Approximate values: calculated results with some random noise added.

When a cubic InSb(110)/monoclinic Cu2SnS3(010) stack is treated with approximate r2SCAN+rVV10 with HSE06 band edges, the conduction band offset ΔEc (positive if lower in Cu2SnS3) is about -0.40 eV.
The approximate r2SCAN+rVV10 with HSE06 band edges value of the conduction band offset ΔEc (positive if lower in Ca2Al2O5) for Fm-3m K2S(110) on Ima2 Ca2Al2O5(010) is -0.9 eV.
In this work, the conduction band offset ΔEc (positive if lower in GaSb) for a zinc-blende BN(110)/cubic GaSb(110) stack at the approximate r2SCAN+rVV10 with HSE06 band edges level is about 2.01 eV.
For the conduction band offset ΔEc (positive if lower in InN) for a rhombohedral RbNdS2(0001)/hexagonal InN(0001)A stack (remark: 4f levels left out), the approximate r2SCAN+rVV10 with HSE06 band edges value is about 3.7 eV.
Approximate r2SCAN+rVV10 with HSE06 band edges conduction band offset ΔEc (positive if lower in KMgH3) for a cubic PbTe(110)/cubic perovskite KMgH3(110) stack: -1.49 eV.
Approximate r2SCAN+rVV10 with HSE06 band edges puts the conduction band offset ΔEc (positive if lower in Rb2PtC2) for a hexagonal SrIn2P2(0001)/trigonal Rb2PtC2(11-20) stack at 0.32 eV.
According to approximate r2SCAN+rVV10 with HSE06 band edges, the conduction band offset ΔEc (positive if lower in GeTe) for a cubic La2Hf2O7(110)/rhombohedral GeTe(11-20) stack equals about 2.12 eV.
Here the conduction band offset ΔEc (positive if lower in BaTiO3) for an orthorhombic ScAlO3(100)/orthorhombic perovskite BaTiO3(010) stack is given by approximate r2SCAN+rVV10 with HSE06 band edges as about 2.99 eV.
With approximate r2SCAN+rVV10 with HSE06 band edges, the conduction band offset ΔEc (positive if lower in ZnO) for P63/mmc WSe2(0001) on P63mc ZnO(0001)A is -0.54 eV.
Note that the approximate r2SCAN+rVV10 with HSE06 band edges conduction band offset ΔEc (positive if lower in Mg3P2) for a cubic ZnGa2O4(110)/cubic Mg3P2(110) stack is about 0.32 eV.
